Predictions of a model fitted to DFT for known or invented materials.

When a dilute solid solution of barium in Te in R-3m, no. 166 is calculated with ML-r2SCAN+rVV10, the heat of solution from its element is -2.77 eV.

When a single In ↔ Au site swap in Au5InSe in P4/mmm, no. 123 (charge: 0) is calculated with ML-DFT (r2SCAN), the energy to exchange two nearby atoms is 0.48 eV.

When LaY3N4 in R-3m, no. 166 is calculated with ML-r2SCAN, quasi-harmonic to first order, the mean linear thermal expansion at 300 K by r2SCAN is 9.6 10⁻⁶/K.

When BaRhSbO6 in P-31c, no. 163 is calculated with ML-DFT (r2SCAN), the plasma frequency is 0.50 eV.

When Re (0001) bonded to Sr-terminated SrHfO3 (010) (orthorhombic perovskite structure) is calculated with ML-r2SCAN+rVV10 with HSE06 band edges, the electron barrier is 2.22 eV.

When amorphous W72Y19Ta9 is calculated with ML-DFT (r2SCAN) (remark: a learned potential made the glass), the density is 14.20 g/cm³.

We ran ML-HSE06 on a learned potential's paths on Cl vacancy hopping in Ba2TeCl2 in P-3m1, no. 164 (ion charge: -1, path: the easiest) and found that its migration barrier is 0.85 eV.

We ran ML-hybrid DFT (HSE06) on Cr2B9As13 in R3m, no. 160 and found that its estimated band gap is 0.54 eV.

When Gd2ThGe12O4 in R-3m (temperature: 300) is calculated with ML-DFT (r2SCAN), the mean lattice thermal conductivity with one isotope of each element at 300 K by the Boltzmann equation in r2SCAN is 11.8 W/(m K).

We ran ML-r2SCAN+rVV10 on the hexagonal Ti (0001)/cubic BaZrO3 (110) interface (remark: this method failed a lab check) and found that its work of separation is 2.38 J/m².

We ran ML-DFT (r2SCAN) on Ba2WO2N2 in P21/c, no. 14 and found that its hole mass is 4.4 m_e.

When Y2ZnSi3 in Imm2, no. 44 is calculated with ML-DFT (r2SCAN), the estimated band gap is 0.00 eV.

When BaMgTe2O8 in Cc is calculated with ML-DFT (r2SCAN) (remark: without LO-TO splitting), the highest zone-center phonon is 791 cm-1.

We ran ML-DFT (r2SCAN) on the (101) Co2Au surface in I4/mmm, no. 139 and found that its work function is 4.60 eV.

We ran ML-r2SCAN+U on PdAuF5 in P42212, no. 94 and found that its estimated band gap is 0.64 eV.

We ran ML-r2SCAN+D3 on amorphous Si13As10Se77 (at.%) (remark: a learned potential made the glass) and found that its estimated gap without tail states is 1.82 eV.